Q: What does ML-r²SCAN+rVV10 give for amorphous Si–Mg–O–N (33.7 at.% Si, 4.6 at.% Mg, 41.4 at.% O and 20.4 at.% N) (remark: a learned potential made the glass)?
A: The ΔE_form is -2.25 eV per atom.

Q: What does ML-r²SCAN+rVV10 give for amorphous LaCH (atomic ratio La:C:H = 28:52:20, mass density 1.954 g cm⁻³) (remark: a learned potential made the glass)?
A: The ΔE_form is -0.42 eV per atom.

Q: What does ML-r²SCAN+rVV10 give for amorphous Zr–Ti–O (23 at.% Zr, 10.3 at.% Ti and 66.7 at.% O) (remark: a learned potential made the glass)?
A: The ΔE_form is -3.56 eV per atom.

Q: What does ML-r²SCAN+rVV10 give for amorphous Ge–Mg–O (29.6 at.% Ge, 5.6 at.% Mg and 64.8 at.% O) (remark: a learned potential made the glass)?
A: The ΔE_form is -1.87 eV per atom.

Q: What does ML-r²SCAN+rVV10 give for amorphous La–Sn–Hf–O–N (20.9 at.% La, 14.2 at.% Sn, 4.3 at.% Hf, 44.8 at.% O and 15.7 at.% N) (remark: a learned potential made the glass)?
A: The ΔE_form is -2.54 eV per atom.

Task: estimate the ML-r²SCAN+rVV10 result for amorphous Ge33Te28Se39 (remark: a learned potential made the glass).
Answer: ΔE_form -0.08 eV per atom

Task: estimate the ML-r²SCAN+rVV10 result for amorphous Si56B29P15 oxide (remark: a learned potential made the glass).
Answer: ΔE_form -2.73 eV per atom

Task: estimate the ML-r²SCAN+rVV10 result for amorphous B64Ti23La13 oxide (remark: a learned potential made the glass).
Answer: ΔE_form -2.90 eV per atom

Q: What does ML-r²SCAN+rVV10 give for amorphous Si–P–Ta–O (18.4 at.% Si, 9.4 at.% P, 3.4 at.% Ta and 68.8 at.% O) (remark: a learned potential made the glass)?
A: The ΔE_form is -2.75 eV per atom.

Task: estimate the ML-r²SCAN+rVV10 result for amorphous Hf–Si–Ca–O (19 at.% Hf, 9.3 at.% Si, 7.5 at.% Ca and 64.2 at.% O) (remark: a learned potential made the glass).
Answer: ΔE_form -3.47 eV per atom

Task: estimate the ML-r²SCAN result for amorphous Fe41B34Co13C12 (remark: a learned potential made the glass).
Answer: ΔE_form 0.10 eV per atom

Task: estimate the ML-r²SCAN+rVV10 result for amorphous GeSiSe (atomic ratio Ge:Si:Se = 40:26:34) (remark: a learned potential made the glass).
Answer: ΔE_form -0.05 eV per atom

Task: estimate the ML-r²SCAN+rVV10 result for amorphous La–Ta–B–O (19.8 at.% La, 11.7 at.% Ta, 3.9 at.% B and 64.7 at.% O) (remark: a learned potential made the glass).
Answer: ΔE_form -3.46 eV per atom

Q: What does ML-r²SCAN+rVV10 give for amorphous SiAsSe (atomic ratio Si:As:Se = 5:34:61) (remark: a learned potential made the glass)?
A: The ΔE_form is -0.08 eV per atom.

Q: What does ML-r²SCAN give for amorphous NiCoBiSi (atomic ratio Ni:Co:Bi:Si = 53:20:7:20) (remark: a learned potential made the glass)?
A: The ΔE_form is -0.13 eV per atom.

Task: estimate the ML-r²SCAN result for amorphous Fe75Nb9Ba14Mo2 (remark: a learned potential made the glass).
Answer: ΔE_form 0.23 eV per atom

Q: What does ML-r²SCAN+rVV10 give for amorphous TiC (atomic ratio Ti:C = 83:17, mass density 2.342 g cm⁻³) (remark: a learned potential made the glass)?
A: The ΔE_form is -0.06 eV per atom.

Task: estimate the ML-r²SCAN+rVV10 result for amorphous Bi81Ti10Ta9 oxide (remark: a learned potential made the glass).
Answer: ΔE_form -1.75 eV per atom

Task: estimate the ML-r²SCAN result for amorphous CuW (atomic ratio Cu:W = 53:47) (remark: a learned potential made the glass).
Answer: ΔE_form 0.40 eV per atom

Task: estimate the ML-r²SCAN+rVV10 result for amorphous Ti–Zr–Sc–Y–O (11.1 at.% Ti, 10 at.% Zr, 8.9 at.% Sc, 5.7 at.% Y and 64.2 at.% O) (remark: a learned potential made the glass).
Answer: ΔE_form -3.64 eV per atom

Task: estimate the ML-r²SCAN+rVV10 result for amorphous As61S39 (remark: a learned potential made the glass).
Answer: ΔE_form 0.01 eV per atom

Q: What does ML-r²SCAN+rVV10 give for amorphous Hf75B25 oxynitride with 23% N (remark: a learned potential made the glass)?
A: The ΔE_form is -2.98 eV per atom.

Q: What does ML-r²SCAN+rVV10 give for amorphous In68Ta24Sb8 oxide (remark: a learned potential made the glass)?
A: The ΔE_form is -2.16 eV per atom.

Q: What does ML-r²SCAN+rVV10 give for amorphous Si–Ta–Ge–Ti–O (9.6 at.% Si, 8.6 at.% Ta, 8.3 at.% Ge, 5.4 at.% Ti and 68.1 at.% O) (remark: a learned potential made the glass)?
A: The ΔE_form is -2.70 eV per atom.

Task: estimate the ML-r²SCAN+rVV10 result for amorphous Si–Ba–Al–O–N (28.3 at.% Si, 6.6 at.% Ba, 3.9 at.% Al, 45.3 at.% O and 15.9 at.% N) (remark: a learned potential made the glass).
Answer: ΔE_form -2.55 eV per atom

Q: What does ML-r²SCAN+rVV10 give for amorphous MgBN (atomic ratio Mg:B:N = 20:69:11, mass density 2.229 g cm⁻³) (remark: a learned potential made the glass)?
A: The ΔE_form is -0.14 eV per atom.

Task: estimate the ML-r²SCAN result for amorphous ZrWSi (atomic ratio Zr:W:Si = 52:32:16) (remark: a learned potential made the glass).
Answer: ΔE_form -0.07 eV per atom

Q: What does ML-r²SCAN+rVV10 give for amorphous Bi–Ge–O (27.7 at.% Bi, 10.2 at.% Ge and 62 at.% O) (remark: a learned potential made the glass)?
A: The ΔE_form is -1.46 eV per atom.

Q: What does ML-r²SCAN+rVV10 give for amorphous SiB₀.₈₁₈ (mass density 2.189 g cm⁻³) (remark: a learned potential made the glass)?
A: The ΔE_form is 0.34 eV per atom.

Q: What does ML-r²SCAN+rVV10 give for amorphous SiBN:H (38 at.% Si, 28 at.% B, 18 at.% N and 16 at.% H, mass density 2.119 g cm⁻³) (remark: a learned potential made the glass)?
A: The ΔE_form is -0.17 eV per atom.

Q: What does ML-r²SCAN give for amorphous TiSi (atomic ratio Ti:Si = 89:11) (remark: a learned potential made the glass)?
A: The ΔE_form is -0.10 eV per atom.

Q: What does ML-r²SCAN give for glassy Co–Ni–Ta–B (43 at.% Co, 19 at.% Ni, 14 at.% Ta and 24 at.% B) (remark: a learned potential made the glass)?
A: The ΔE_form is -0.09 eV per atom.